## Sr3Au2Ge2 (C2/m)
ML-r²SCAN results
C33: 75 GPa

## Nd2InSi4Ru3 (P63mc)
ML-r²SCAN results
shear-wave speed c_s: 3.0 km s⁻¹

## barium lanthanum copper telluride (BaLaCuTe3) (Pnma, No. 62)
ML-r2SCAN+rVV10 and r2SCAN results
Froehlich coupling parameter of the electron polaron: 1.3

## Ga8AlTe2 (C2/m)
ML-r²SCAN results
interband contribution to ε_2 at 3 eV: 20